Machine-learning estimates, not calculations

CaI$_{2}$(0001) [P$\bar{3}$m1] covered by Co(10$\bar{1}$0) [P6$_{3}$/mmc]; ML-estimated r2SCAN+rVV10 (remark: this method failed a lab check: work of separation); work of separation (WoS) 0.39 J m⁻²